# Output of a DFT surrogate for possibly hypothetical materials (not first-principles results)

Task: estimate the ML-DFT-r2SCAN result for tetragonal palladium ruthenium silicide Pd₃Ru₂Si in #123.
Answer: reflectivity at 550 nm 66.6 %

Q: What does ML-DFT-r2SCAN give for CaAgZn2Nb2 in P-3m1?
A: The reflectivity at 550 nm is 56.9 %.